Estimates from a network trained on simulations for possibly hypothetical materials (not first-principles results):

Calculations on MnBi3Pt12 [P4/mmm, no. 123] with ML-DFT-r2SCAN yield an energy of formation of -0.17 eV per atom.

Calculations on the (001) facet of LaCuS2 [P21/c, no. 14] with ML-DFT-r2SCAN yield a surface energy of 0.62 J/m².

Calculations on ZrSiO4(100) with a SrAl4O7(110) overlayer with ML-r²SCAN+rVV10 with HSE06 band edges yield a valence offset (film less substrate) of 0.84 eV.

Calculations on the (021) facet of Fe2Ru [Cmcm, no. 63] with ML-DFT-r2SCAN yield a work function of 4.10 eV.

Calculations on lutetium oxide fluoride [Cmmm, no. 65] with ML-DFT-r2SCAN yield a bulk modulus of 148 GPa.

With ML-r²SCAN+rVV10, we obtain for amorphous aluminum-zinc-antimony-selenium (20 at.% Al, 17 at.% Zn, 21 at.% Sb and 42 at.% Se) (remark: a learned potential made the glass) a density of 4.69 g/cm³.

With ML-DFT-r2SCAN, we obtain for the (01-13) facet of Hf3O2N [P-3m1, no. 164] a work function of 2.99 eV.

Calculations on the V_N (q = 0) defect in Y3GeN5 [I4/mcm, no. 140] (nitrogen chemical potential at its upper limit) with ML-r²SCAN+rVV10 yield a defect formation energy of -0.32 eV.

With ML-DFT-r2SCAN, we obtain for the (100) facet of CsMgZn3P3 [Pmm2, no. 25] a surface energy of 0.48 J/m².

With ML-DFT-r2SCAN, we obtain for Sr2ScFe [Amm2, no. 38] an energy of formation of 0.19 eV per atom.

Calculations on monolayer WSSe (Se side down) on Cu3Au(111) with ML-r²SCAN+rVV10 with HSE06 band edges (remark: this method failed a lab check) yield an electron barrier of 0.91 eV.

Calculations on the (10-11) surface of YbRu3B2 [P6/mmm] with an ML model of the study of adsorption in HSE06 (starting from r²SCAN's structures) yield an adsorption energy of OH by HSE06 of -1.23 eV.